Crystal; Symmetry; System; Method; Remark; Result
interface between Bi3Cu and a-SiO2; -; -; ML-r²SCAN; "a learned potential made the glass; this method failed a lab check"; effective work function 4.09 eV
TaN (10-10) (P-6m2)/SrSi6N8 (100) stack; -; -; ML-r2SCAN+rVV10 with HSE06 band edges; this method failed a lab check; electron barrier 2.15 eV
Sc; Im-3m; dilute Ru solute; ML-r²SCAN; -; heat of solution from its element -0.73 eV
interface of β-In0.25Al0.75GaO3 with β-AlGaO3, coherently strained to (010)-oriented β-Al1.25In0.5Ga0.25O3; -; -; an ML model of a dielectric-dependent hybrid + spin-orbit coupling; this method failed a lab check; electron barrier from the first layer into the second 0.56 eV
Cs16Ag7Bi8RbCl48; Fm-3m; -; ML-HSEsol; -; predicted band gap 2.82 eV
amorphous ZnO–WO3–SiO2 (58 mol% ZnO, 24 mol% WO3, 18 mol% SiO2); -; -; ML-r²SCAN; a learned potential made the glass; static dielectric constant 10.3
Sr2WO5; C2/m; -; ML-r²SCAN; -; hole mass 4.2 m_e
Ca16IrSi7O32; Cm; -; ML-r²SCAN; -; energy of formation -3.17 eV/atom
amorphous Al64Ta21Sc9Si6 oxide; -; -; ML-r²SCAN; a learned potential made the glass; predicted gap with tail states 3.97 eV
YRu4(0001) surface; R-3m; -; ML-r²SCAN; -; surface energy 1.95 J/m2
SiC6Rh2H18Br4; P21/c; -; ML-r²SCAN; -; electronic permittivity by r2SCAN 3.34
Al5Ga5Co2B12O36; P-1; -; ML-r²SCAN; -; electronic permittivity 3.61
TiAgP; Pnma; -; ML-r²SCAN; -; predicted band gap 0.00 eV
Cs2HfI2Br4; I4/mmm; -; ML-r2SCAN+rVV10; -; mean electron mass 1.62 m_e
Sr4Al6CrO16; I-4m2; -; ML-r²SCAN; -; mean electron mass 13.6 m_e
amorphous Ti75Ge25 oxide; -; -; ML-r²SCAN; a learned potential made the glass; static dielectric constant 20.6
amorphous Fe81Sc12P7; -; -; ML-r²SCAN; "a learned potential made the glass; the modulus is about 15% above a fully relaxed glass's"; Young's modulus 122 GPa
a-Ti0.8Ga0.2O1.9 deposited on ML WS2; -; -; ML-r2SCAN with hybrid band edges; "a learned potential made the glass; this method failed a lab check"; electron barrier 0.17 eV
Ni (111)/ML antimonene junction; -; -; ML-r2SCAN+rVV10 with HSE06 band edges; this method failed a lab check; electron barrier 0.89 eV
Nb4BTe5; C2/m; -; ML-r²SCAN; -; predicted band gap 0.00 eV
Y2SmAsSe3; P1; temperature: 300; ML-r2SCAN+rVV10; -; mean lattice thermal conductivity with one isotope of each element at 300 K by the Boltzmann equation in r2SCAN 3.7 W/(m K)
KAgThS3; Cmcm; -; ML-DD-RSH-CAM with spin-orbit coupling; -; predicted band gap 3.92 eV
V3As3Rh5W2O26; P222; -; ML-r2SCAN+U; without LO-TO splitting; top optical phonon 914 cm-1
Na2AgSb(001) surface; Pnma; -; ML-r2SCAN+rVV10; -; surface energy 0.47 J/m2